Learned estimates of DFT results for possibly hypothetical materials (not calculations)

When a-(GeO2)0.65(MgO)0.35 is calculated with an ML model of a learned potential, the density is 3.46 g/cm³.